## PdRh$_2$Sc$_3$ (102) (P4/mmm)
ML-r2SCAN results
E$_{surf}$: 1.66 J m⁻²

## AlLa$_2$P$_3$ (Pnma), V$_\text{P}$, in the growth environment that most promotes this defect
ML-r2SCAN+rVV10 with HSE06 band edges results
remark: further charges may be stable
defect formation energy at mid-gap: 0.06 eV